Machine-learning estimates for materials that may not exist:

ML-HSE06 gives BiSe2 (space group Pnnm) a predicted bandgap energy of 0.92 eV.
ML-HSE06 predicts that monoclinic MgBi3O6 (space group C2/c, No. 15) has a predicted bandgap energy of 0.21 eV.